Predictions of a model fitted to DFT for materials that may not exist

[ML-r²SCAN] amorphous Al2O3–GaMn interface (remark: a learned potential made the glass; this method failed a lab check): effective work function = 4.11 eV
[ML-HSE] Ca11B14O32 (C2), Ca on B's site (remark: further charges may be stable): (0/-) thermodynamic transition level above the valence band edge = 1.48 eV
[ML-r2SCAN+rVV10] glassy Al-La-O-N (cation ratio Al:La = 84:16, N/(N+O) = 0.2) (remark: a learned potential made the glass): density = 3.83 g/cm3
[ML-r²SCAN] (Ta,La)Ox-inserted amorphous SiO2/HfO2 at a cation dose of 3.6×10¹⁴ cm⁻² (50% Ta, 50% La) (remark: a learned potential made the glass; this method failed a lab check; the HfO2 is largely crystalline): ΔVT = -0.364 V
[ML-r2SCAN on a learned potential's paths] Cd2TiO4 (Pbam), cadmium vacancy migration, ion charge: 2, path: the easiest: Em = 0.47 eV
[ML-r²SCAN] Ba3Ta4O12 (Im-3), neutral O vacancy, O-rich: ΔEf = 7.06 eV
[ML-r2SCAN+rVV10] Cs2AuH2I (P4/mmm): formation energy from the elements = -0.69 eV atom⁻¹
[ML-r²SCAN] CaMg2AsN (Imma): predicted band gap = 1.41 eV